Within ML-r2SCAN+rVV10, Mn2O3S (space group P3m1) is found to have a mean linear CTE at 300 K of 9 ppm/°C.

Within ML-r2SCAN meta-GGA, the (110) surface of TaMn₃Al₉CuIrRh (space group #25) is found to have a vacuum work function of 4.4 eV.

the Ti-Pt-Zn compound TiPtZn₂ (space group #11) was studied in ML-r2SCAN meta-GGA, where its free-carrier plasma frequency equals 3.4 eV.

TiNi on α-Ga2O3(0001) was studied in ML-r2SCAN with HSE06 band edges (remark: this method failed a lab check), where its φ_Bn equals 0.0 eV.

Within ML-HSE06 with spin-orbit coupling where it matters, averaged at 300 K, over all directions, Ag2MgSiS4 (space group Pmn21) is found to have a HSE06 mean hole effective mass m_h* of 1.2 m0.

H₁₆C₇SN₂O₆ (space group #14) was studied in ML-r2SCAN meta-GGA, where its electron band mass equals 8 m0.

Within ML-r2SCAN+rVV10 with HSE06 band edges, Pb(111) on In2O3(01−12) (corundum structure) is found to have a φ_Bn of -0.2 eV.

Ti₃SiC₂ (0001) [P6₃/mmc] deposited on HfSe₂ (0001) [P3̄m1] was studied in ML-r2SCAN+rVV10 with HSE06 band edges (remark: this method failed a lab check), where its φ_Bn equals 0.1 eV.

Within ML-r2SCAN with HSE06 band edges, the ScSe/ZnTe (001) contact (remark: this method failed a lab check) is found to have a φ_Bn of 1.1 eV.

I23 Bi12SiO20(100) on P63mc MgTe(11-20) was studied in ML-r2SCAN+rVV10 with HSE06 band edges, where its valence band offset ΔE_v (positive if lower in the substrate) equals -1.5 eV.

Within ML-HSE06 on a learned potential's paths, Oᵢ diffusion in BaGe₄O₉ (space group #150) (ion charge: -2, path: the easiest) is found to have a migration energy barrier of 0.7 eV.

The (101̄0) surface of In (space group #191) was studied in ML-r2SCAN meta-GGA, where its vacuum work function equals 3.9 eV.

Within ML-r2SCAN meta-GGA, a crystalline W₃Os gate electrode on a-HfSiO₄, with 2 interfacial O atoms per nm² (remark: a learned potential made the glass; this method failed a lab check) is found to have an effective work function of 4.7 eV.

Within ML-r2SCAN+rVV10, the (100) surface of TiSiO₄ (space group #65) is found to have a γ_surf of 1.0 J m⁻².

The (110) surface of CsHgF₃ (cesium mercury fluoride) (space group #140) (from the bulk band edges) was studied in ML-r2SCAN meta-GGA, where its IP equals 6.1 eV.

Ge₂AsBr₂N (space group #2) was studied in ML-HSE06 hybrid DFT, where its predicted electronic band gap equals 2.0 eV.

the Er/6H-SiC (0001) contact was studied in ML-r2SCAN with HSE06 band edges (remark: this method failed a lab check; 4f levels left out), where its φ_Bn equals 1.0 eV.

Within ML-r2SCAN meta-GGA, the (001) surface of Cs2Pt3S4 (space group Fmmm) is found to have an energy of adsorption of CO (r²SCAN meta-GGA) of -0.3 eV.

Mg4IrGa (space group I4/mcm) was studied in ML-r2SCAN meta-GGA, where its free-carrier plasma frequency equals 4.6 eV.

Within ML-r2SCAN on a learned potential's paths, vacancy-mediated Ga self-diffusion in Ga (space group #141) (path: the easiest) is found to have a migration energy barrier of 0.2 eV.

Ti26Pd27Bi25 (space group R3) was studied in ML-r2SCAN meta-GGA, where its E_form equals -0.5 eV atom⁻¹.

Within ML-r2SCAN meta-GGA, Zr5Rh2In4 (space group Pbam) is found to have a predicted electronic band gap of 0.0 eV.

the V₂B₃ (010) [Cmcm]/K₂PtCl₄ (201) [P4/mmm] interface, coincidence cell 2 was studied in ML-r2SCAN+rVV10 (remark: this method failed a lab check), where its work of separation (WoS) equals 1.7 J m⁻².

Within ML-r2SCAN+U, a neutral Ti vacancy (V_{Ti}) in Ca₁₄Ti₁₃O₃₈H₃(OH) (space group #6) (Ti-rich) is found to have a formation enthalpy of 1.4 eV.

WSSe monolayer (S side down) on a graphite electrode was studied in ML-r2SCAN+rVV10 with HSE06 band edges (remark: this method failed a lab check), where its φ_Bn equals 0.5 eV.

CdZnO₂ (cadmium zinc oxide) (space group #26) was studied in ML-r2SCAN+U, where its electron band mass equals 0.13 m0.

the AlAsP (31.25% P)/In₀.₇₅Al₀.₂₅As₀.₁₂₅P₀.₈₇₅ heterojunction (substrate: InP(110)) was studied in ML-HSE06 with spin–orbit coupling (remark: this method failed a lab check), where its valence band offset ΔE_v (positive if lower in the second layer) equals 0.0 eV.

NaPuF₄ (sodium plutonium fluoride) (space group #123) was studied in ML-r2SCAN+U+rVV10 and HSE06, where its total (electronic + ionic) dielectric constant equals 8.

The (21-30) surface of Ca3Mg4Sc5In3Ga3 (space group P63mc) was studied in ML-DFT (PBEsol), where its vacuum work function equals 3.4 eV.

melt-quenched amorphous aluminum silicon strontium oxynitride (Si/(Al+Si+Sr) = 0.36, Sr/(Al+Si+Sr) = 0.13, N/(N+O) = 0.41) was studied in ML-r2SCAN+rVV10 (remark: a learned potential made the glass), where its elastic modulus equals 142 GPa.

Within ML-r2SCAN+U, Al₂VF₉ (aluminum vanadium fluoride) (space group #164) is found to have an effective hole mass of 18 m0.

The (101) surface of Li4Ag3 (space group Immm) was studied in ML-r2SCAN meta-GGA, where its γ_surf equals 0.7 J m⁻².